These calculated values have been blurred a little, so none is exact

approximate HSE predicts that the Mg-F pair (Mg_Al–F_O) in corundum (aluminium oxide) has a binding energy of the complex (energy released on pairing) for F_O[−1] + Mg_Al[−1] -> (F_O-Mg_Al)[−2] of -0.13 eV.
approximate HSE predicts that Ga on Zr's site next to Sc on Zr's site in monoclinic ZrO2 [P21/c] (remark: the host may rearrange around Ga_Zr–Sc_Zr(0)) has a binding energy of the complex (energy released on pairing) for neutral defects of 1.95 eV.